Output of a DFT surrogate for real and hypothetical materials.

With ML-HSE06 hybrid DFT, we obtain for C22H26F4I2N4O2 (P-1) an estimated band gap of 4.17 eV.
Calculations on FrRb(SH)2 (I4/m) with ML-DD-r2SCANH with spin-orbit coupling yield an estimated band gap of 5.75 eV.
With ML-HSE06 hybrid DFT, we obtain for Sc6GeS3 (C2/m) an estimated band gap of 0.00 eV.
With ML-HSE06 hybrid DFT, we obtain for Ba2YAg3O6 (P4/mmm) an estimated band gap of 0.00 eV.
Calculations on Cs3TiF7 (P4/mbm) with ML-HSE06 hybrid DFT yield an estimated band gap of 5.09 eV.
With ML-DD-RSH-CAM with spin-orbit coupling, we obtain for AgTeO3 (R-3) an estimated band gap of 2.40 eV.
Calculations on Na4RhH4F (I4/m) with ML-G0W0 with spin-orbit coupling yield an estimated band gap of 1.97 eV.
With ML-HSE06 hybrid DFT, we obtain for CsCdI3 (C2/m) an estimated band gap of 3.66 eV.
With ML-HSE06 hybrid DFT, we obtain for AcHBrCl (P-1) an estimated band gap of 5.30 eV.
Calculations on BaAlP (Cmcm) with ML-HSE06 hybrid DFT yield an estimated band gap of 0.00 eV.
With ML-HSE06 hybrid DFT, we obtain for Si2B6PC3S6 (P4/mmm) an estimated band gap of 0.14 eV.
Calculations on Sn2GeMo3O12 (Pnma) with ML-HSE06 hybrid DFT yield an estimated band gap of 3.41 eV.
With ML-HSE06 hybrid DFT, we obtain for ZnCoP2S2O14 (P21/c) an estimated band gap of 4.07 eV.
Calculations on SrPb15O16 (Cm) with ML-HSE06+D3 yield an estimated band gap of 2.58 eV.
With ML-HSE06 hybrid DFT, we obtain for Ca3Np2PuN6 (C2/m) an estimated band gap of 0.46 eV.
Calculations on Ag2GaO(BO3) (P-3) with ML-HSE06 hybrid DFT yield an estimated band gap of 2.40 eV.
Calculations on CsTiCr2Br2Cl6 (Cmm2) with ML-HSE06 hybrid DFT yield an estimated band gap of 1.92 eV.
With ML-HSE06 hybrid DFT, we obtain for In5Ag5Te6S4 (Fmm2) an estimated band gap of 0.77 eV.
Calculations on KRbNa2Ga2F10 (P21/m) with ML-HSE06 hybrid DFT yield an estimated band gap of 8.23 eV.
Calculations on CaO2 (P42/mnm) with ML-G0W0 with spin-orbit coupling yield an estimated band gap of 6.67 eV.
Calculations on K4Sc3US8 (R-3m) with ML-HSE06 hybrid DFT yield an estimated band gap of 0.77 eV.
With ML-HSE06 hybrid DFT, we obtain for Ba2PuFeO6 (C2/m) an estimated band gap of 2.08 eV.
With ML-GW (G₀W₀@HSE06), we obtain for V8O13 (R-3) an estimated band gap of 0.93 eV.
Calculations on MgIn2Sn4As2S2 (P-3m1) with ML-HSE06 hybrid DFT yield an estimated band gap of 0.00 eV.
With ML-HSE06 hybrid DFT, we obtain for NiPtSbGa6 (P42nm) an estimated band gap of 0.00 eV.
With ML-HSE06+D3, we obtain for In2GeBrCl (R-3m) an estimated band gap of 1.08 eV.
With ML-GW (G₀W₀@r2SCAN), we obtain for Pr3Nd21Er8O48 (Pmmn) (remark: 4f levels left out) an estimated band gap of 5.48 eV.
With ML-HSEsol, we obtain for Cd7MnCs16Br32 (C2/m) an estimated band gap of 3.88 eV.
With ML-HSE06 hybrid DFT, we obtain for AgTiCl5 (C2/c) an estimated band gap of 2.12 eV.
With ML-GW (G₀W₀@r2SCAN), we obtain for Ra9Ni3N8 (Pmmm) an estimated band gap of 0.72 eV.
With ML-HSE06 hybrid DFT, we obtain for RbCdAs (P213) an estimated band gap of 0.82 eV.
Calculations on ordered LuI0.5Br2.5 (R3m) with ML-HSE06 hybrid DFT yield an estimated band gap of 4.56 eV.